Estimated by a model fitted to DFT

Formula & Symmetry & System & Functional & Result \\
\hline
polar orthorhombic hafnia & Pca2₁, orthorhombic & nearest-neighbor Sn_Hf–Hᵢ pair & ML-predicted HSE06 & binding energy E_b for (Sn_Hf–Hᵢ)′ formed from Sn_Hf× + Hᵢ′ (> 0 is attractive) 0.43 eV \\
zinc-blende GaAs & F-43m & Be on Ga's site next to Zr on Ga's site & ML-HSE06 & binding energy E_b for (Be_Ga–Zr_Ga)× formed from Be_Ga′ + Zr_Ga• (> 0 is attractive) 0.31 eV \\
wurtzite beryllium oxide & - & nearest-neighbor F_O–Niᵢ pair & ML-estimated HSE06 & binding energy E_b for neutral defects (> 0 is attractive) 1.71 eV \\
rutile SnO2 & P42/mnm & Sb on Sn's site next to Si on Sn's site & ML-predicted HSE06 & binding energy E_b for Fermi energy at the conduction band edge (> 0 is attractive) 0.11 eV \\
c-indium(III) oxide & - & nearest-neighbor La_In–Oᵢ pair & surrogate HSE06 & binding energy E_b for (La_In–Oᵢ)× formed from La_In× + Oᵢ× (> 0 is attractive) 0.51 eV \\
gallium nitride & - & nearest-neighbor B_Ga–Hf_Ga pair & ML-estimated HSE06 & binding energy E_b for Fermi energy at the conduction band edge (> 0 is attractive) 0.16 eV \\
silicon & - & nearest-neighbor Beᵢ–Siᵢ pair & ML-estimated HSE06 & binding energy E_b for Fermi energy at the valence band edge (> 0 is attractive) 0.61 eV \\
rutile germania & P4₂/mnm, tetragonal & nearest-neighbor C_Ge–C_O pair & ML-estimated HSE06 & binding energy E_b for (C_Ge–C_O)′ formed from C_Ge× + C_O′ (> 0 is attractive) 1.3 eV \\
4H-silicon carbide & P6₃mc, hexagonal & nearest-neighbor V_C–Fᵢ pair & ML-estimated HSE06 & binding energy E_b for (V_C–Fᵢ)• formed from V_C•• + Fᵢ′ (> 0 is attractive) 2.82 eV \\
low quartz (silica) & - & nearest-neighbor V_Si–Kᵢ pair & estimated HSE06 & binding energy E_b for Fermi energy at the conduction band edge (> 0 is attractive) 2.8 eV \\
monoclinic zirconium dioxide & - & nearest-neighbor La_Zr–P_Zr pair & ML-HSE06 & binding energy E_b for (La_Zr–P_Zr)• formed from La_Zr× + P_Zr• (> 0 is attractive) 0.97 eV \\
HZO & Pc, monoclinic & nearest-neighbor Mg_Hf–S_O pair, alloy with ordered site occupancy & ML-estimated HSE06 & binding energy E_b for (Mg_Hf–S_O)•• formed from Mg_Hf′′ + S_O•••• (> 0 is attractive) 3.09 eV \\